Pb on AlP(001) by ML-r2SCAN → specific interface energy γ_i 0.90 J/m^2